Estimates for ideal, clean interfaces

Within surrogate r2SCAN+rVV10, a BaBiO3(010) [C2/m]/In4Te3(010) [Pnnm] junction is found to have a work of separation of 0.57 J/m².
Within surrogate r2SCAN+rVV10, the Cu3Au(111)–TiSi2(010) (C49 structure) interface (remark: this method has passed no lab check, and failed one on pairs that react) is found to have a work of separation of 2.89 J/m².
Within surrogate r2SCAN+rVV10, a GaP(100) [F-43m]/K3OI(100) [Pm-3m] junction is found to have a work of separation of 1.96 J/m².
a Ni2In3(0001) [P-3m1]/TiC(100) [Fm-3m] junction was studied in surrogate r2SCAN+rVV10, where its work of separation equals 1.45 J/m².
Within surrogate r2SCAN+rVV10, an Ag2MoO4(110) [Fd-3m]/Na2PtO2(010) [Immm] junction is found to have a work of separation of 1.65 J/m².
Within surrogate r2SCAN+rVV10, a RbBr(100) [Fm-3m]/MgS(100) [Fm-3m] junction is found to have a work of separation of 0.23 J/m².
an YIr2(100) [Fd-3m]/BiO2(100) [C2/c] junction was studied in surrogate r2SCAN+rVV10 (remark: this method failed a lab check: work of separation), where its work of separation equals 4.96 J/m².
a ZrC(100) [Fm-3m]/YGe3(010) [Cmcm] junction was studied in surrogate r2SCAN+rVV10, where its work of separation equals 1.96 J/m².
Within surrogate r2SCAN+rVV10, a Zr(0001) [P63/mmc]/In(110) [I4/mmm] junction is found to have a work of separation of 2.57 J/m².
a Ni(111) [Fm-3m]/ScPt3(100) [Pm-3m] junction was studied in surrogate r2SCAN+rVV10, where its work of separation equals 4.04 J/m².
Within surrogate r2SCAN+rVV10, the Ni(001)–Sr-terminated SrMoO3(001) (cubic perovskite structure) interface (remark: this method has passed no lab check, and failed one on pairs that react) is found to have a work of separation of 1.47 J/m².
an IrGe(101) [Pnma]/MgI2(0001) [P-3m1] junction was studied in surrogate r2SCAN+rVV10 (remark: this method failed a lab check: work of separation), where its work of separation equals 0.32 J/m².